ML estimates for real and hypothetical materials (not first-principles results):

* tetragonal La-Sc-Zn-Cd compound La2ScZn3Cd4 [No. 115]: ML-DFT (r2SCAN) Q_LSP (−ε′/ε″) at 633 nm 0.33
* La6RhZn [C2/m]: ML-r2SCAN+rVV10 Q_LSP (−ε′/ε″) at 633 nm 0.48
* orthorhombic ordered Y5Ta1.5Nb0.5Ni2Mo4 [No. 71]: ML-DFT (r2SCAN) Q_LSP (−ε′/ε″) at 633 nm 0.09
* C15b LuMgNi4: ML-DFT (r2SCAN) Q_LSP (−ε′/ε″) at 633 nm 0.71
* Mg3Cr6In6Si17W4 [Cmc21]: ML-DFT (r2SCAN) Q_LSP (−ε′/ε″) at 633 nm 0.00
* orthorhombic La-Al-In compound LaAl5In7 [No. 44]: ML-DFT (r2SCAN) Q_LSP (−ε′/ε″) at 633 nm 1.21
* monoclinic La-Hg-Ag compound La4Hg2Ag5 [No. 10]: ML-DFT (r2SCAN) Q_LSP (−ε′/ε″) at 633 nm 0.59
* orthorhombic BaTa7V7Cd2Pt7 [No. 42]: ML-DFT (r2SCAN) Q_LSP (−ε′/ε″) at 633 nm 0.04
* tetragonal Nb-Ni compound Nb2Ni [No. 140]: ML-DFT (r2SCAN) Q_LSP (−ε′/ε″) at 633 nm 0.17
* rhombohedral Rh3AuB (rhodium gold boride) [No. 166]: ML-DFT (r2SCAN) Q_LSP (−ε′/ε″) at 633 nm 0.64
* tetragonal Y-Mg-Li compound YMg9Li2 [No. 141]: ML-DFT (r2SCAN) Q_LSP (−ε′/ε″) at 633 nm 1.19
* rhombohedral La-Cu-Ag compound La2CuAg [No. 160]: ML-r2SCAN+rVV10 Q_LSP (−ε′/ε″) at 633 nm 0.80
* monoclinic Cu3Pd3Se4S8 [No. 12]: ML-DFT (r2SCAN) Q_LSP (−ε′/ε″) at 633 nm 0.05
* orthorhombic Cu-Ir-Zn compound CuIr2Zn10 [No. 69]: ML-DFT (r2SCAN) Q_LSP (−ε′/ε″) at 633 nm 0.57
* orthorhombic ScMn2Zn2Ni4Rh [No. 44]: ML-DFT (r2SCAN) Q_LSP (−ε′/ε″) at 633 nm 0.16
* tetragonal Mg-Pd-Al compound MgPd2Al [No. 123]: ML-DFT (r2SCAN) Q_LSP (−ε′/ε″) at 633 nm 2.31
* Mg3GaPd12Pt4Rh4 [P4mm]: ML-DFT (r2SCAN) Q_LSP (−ε′/ε″) at 633 nm 0.75
* orthorhombic Mg-Pt-Au compound Mg6PtAu5 [No. 71]: ML-DFT (r2SCAN) Q_LSP (−ε′/ε″) at 633 nm 1.84
* Ag2Pt3In3 [Pnma]: ML-DFT (r2SCAN) Q_LSP (−ε′/ε″) at 633 nm 0.69
* orthorhombic Y-Pd-Pt compound YPd2Pt2 [No. 47]: ML-DFT (r2SCAN) Q_LSP (−ε′/ε″) at 633 nm 0.11
* monoclinic Rh-Ir-Pt compound Rh5Ir2Pt5 [No. 12]: ML-DFT (r2SCAN) Q_LSP (−ε′/ε″) at 633 nm 1.10
* MgPdAg [Cmcm]: ML-DFT (r2SCAN) Q_LSP (−ε′/ε″) at 633 nm 1.84
* Pd3Au2Zn4 [C2/m]: ML-DFT (r2SCAN) Q_LSP (−ε′/ε″) at 633 nm 1.24
* orthorhombic Y-Mg-Sn-Pd compound Y4MgSnPd5 [No. 71]: ML-DFT (r2SCAN) Q_LSP (−ε′/ε″) at 633 nm 0.41
* monoclinic Ta-Au-Mg compound Ta3Au4Mg2 [No. 12]: ML-DFT (r2SCAN) Q_LSP (−ε′/ε″) at 633 nm 0.15
* Sc3Pd7Al2 [R-3m]: ML-DFT (r2SCAN) Q_LSP (−ε′/ε″) at 633 nm 0.27
* tetragonal C2PtSn [No. 123]: ML-DFT (r2SCAN) Q_LSP (−ε′/ε″) at 633 nm 0.17
* cubic SrLaGe4 (strontium lanthanum germanide) [No. 216]: ML-DFT (r2SCAN) Q_LSP (−ε′/ε″) at 633 nm 0.36
* cubic Zn-Be compound Zn13Be16 [No. 217]: ML-DFT (r2SCAN) Q_LSP (−ε′/ε″) at 633 nm 0.43
* TaMn2Mo2 [R32]: ML-DFT (r2SCAN) Q_LSP (−ε′/ε″) at 633 nm 0.03
* tetragonal VCuC3 (vanadium copper carbide) [No. 140]: ML-DFT (r2SCAN) Q_LSP (−ε′/ε″) at 633 nm 0.08
* LaMg9Pt2 [P312]: ML-DFT (r2SCAN) Q_LSP (−ε′/ε″) at 633 nm 0.77